Estimates for ideal, clean interfaces

Calculations on MgI2 (0001) with a ZnAs (100) overlayer with surrogate r²SCAN+rVV10 yield a work of separation of 0.17 J/m².
Calculations on TaO2 (100) with a Ni3C (01-12) overlayer with surrogate r²SCAN+rVV10 yield a work of separation of 1.91 J/m².
Calculations on Ag2SO4 (011) with a ZrRu (100) overlayer with surrogate r²SCAN+rVV10 (remark: this method failed a lab check: work of separation) yield a work of separation of 2.93 J/m².
Calculations on hexagonal C (0001) with an YRh2 (110) overlayer with surrogate r²SCAN+rVV10 yield a work of separation of 1.06 J/m².
With surrogate r²SCAN+rVV10, we obtain for Ta2C (0001) with a NbPd3 (001) overlayer a work of separation of 5.46 J/m².
With surrogate r²SCAN+rVV10, we obtain for Ta3N5 (110) with a Cs2PtC2 (10-10) overlayer a work of separation of 0.82 J/m².
Calculations on P63/mmc V2AlC(0001) on P6/mmm YCo5(0001) with surrogate r²SCAN+rVV10 yield a work of separation of 5.47 J/m².
With surrogate r²SCAN+rVV10, we obtain for Bi4Se3 (0001) with a Ga (111) overlayer a work of separation of 0.66 J/m².
Calculations on Pm-3m VIr3(110) on Im-3m Cr(110) with surrogate r²SCAN+rVV10 yield a work of separation of 5.54 J/m².
With surrogate r²SCAN+rVV10, we obtain for BaSiN2 (010) with a CaTiO3 (001) overlayer a work of separation of 0.59 J/m².
With surrogate r²SCAN+rVV10, we obtain for Bi2Ti4O11 (100) with a SrNb6O16 (010) overlayer a work of separation of 0.9 J/m².
Calculations on PbTe (100) with a LaSn3 (110) overlayer with surrogate r²SCAN+rVV10 (remark: this method failed a lab check: work of separation) yield a work of separation of 0.84 J/m².
With surrogate r²SCAN+rVV10, we obtain for Cu3TaTe4 (100) with a Mo2N (001) overlayer (remark: this method failed a lab check: work of separation) a work of separation of 1.42 J/m².
Calculations on NaTmS2 (10-14) with a Ca2SnO4 (010) overlayer with surrogate r²SCAN+rVV10 yield a work of separation of 1.1 J/m².
With surrogate r²SCAN+rVV10, we obtain for YAlO3 (110) with a Ti2InN (0001) overlayer (remark: this method failed a lab check: work of separation) a work of separation of 2.43 J/m².
Calculations on KF (100) with a Pd4Se (110) overlayer with surrogate r²SCAN+rVV10 (remark: this method failed a lab check: work of separation) yield a work of separation of 0.53 J/m².